Machine-learning estimates, not calculations

[surrogate r²SCAN+rVV10] Cmcm NiB (111)/R3m MoS2 (0001) (remark: this method failed a lab check: work of separation): work of separation (WoS) = 0.5 J/m2
[surrogate r²SCAN+rVV10] R-3m MgB9N (0001)/Amm2 BaTiO3 (010): work of separation (WoS) = 1.3 J/m2
[surrogate r²SCAN+rVV10] Fd-3m SrPd2 (111)/Fddd TiSi2 (010): work of separation (WoS) = 2.4 J/m2
[surrogate r²SCAN+rVV10] Cu(111) on Ti2N(101) (anti-rutile structure) (remark: this method has passed no lab check, and failed one on pairs that react): interfacial cleavage energy = 2.8 J/m2
[surrogate r²SCAN+rVV10] I4/mcm Cr5B3(001) on Pm-3m SrTiO3(110) (remark: this method failed a lab check: work of separation): work of separation (WoS) = 2.6 J/m2
[surrogate r²SCAN+rVV10] P63/mmc Ru (0001)/Fd-3m ZnGa2O4 (111) (remark: this method failed a lab check: work of separation): work of separation (WoS) = 2 J/m2
[surrogate r²SCAN+rVV10] P42/mnm TaO2 (101)/P-3m1 TiTe2 (0001): work of separation (WoS) = 0.7 J/m2
[surrogate r²SCAN+rVV10] P63/mmc Er (10-10)/Cmcm CrB (010): work of separation (WoS) = 4 J/m2
[surrogate r²SCAN+rVV10] Pm-3m Sc3InN (100)/R-3m Ti8C5 (0001): work of separation (WoS) = 3.5 J/m2
[surrogate r²SCAN+rVV10] P63/mmc WSe2(0001) on C2/m Ga4GeO8(20-1): work of separation (WoS) = 0.3 J/m2
[surrogate r²SCAN+rVV10] Fm-3m ScAs(100) on F-43m CdTe(110) (remark: this method failed a lab check: work of separation): work of separation (WoS) = 0.4 J/m2
[surrogate r²SCAN+rVV10] R-3m KNdS2 (10-14)/Pnma MoO3 (100): work of separation (WoS) = 0.6 J/m2
[surrogate r²SCAN+rVV10] Pm-3m ScPt3(111) on Pnma InSbS3(001) (remark: this method failed a lab check: work of separation): work of separation (WoS) = 1.6 J/m2
[surrogate r²SCAN+rVV10] Pmmn Ag3Sn(001) on P63/mmc NiAs(10-10): work of separation (WoS) = 1.6 J/m2
[surrogate r²SCAN+rVV10] I4/mcm Co2B (110)/P-6m2 NbN (10-11): work of separation (WoS) = 4.1 J/m2
[surrogate r²SCAN+rVV10] I4/mmm TiH2 (112)/P-31m SrSb2O6 (11-20) (remark: this method failed a lab check: work of separation): work of separation (WoS) = 3 J/m2